# Surrogate-model predictions for real and hypothetical materials

trigonal Sn6Ni7Zr6 (space group P3m1) by ML-r2SCAN meta-GGA => bulk modulus 135 GPa
orthorhombic MoSnSe5 (space group Pca21), (201)-oriented surface by ML-r²SCAN+rVV10 => ionization energy 5.30 eV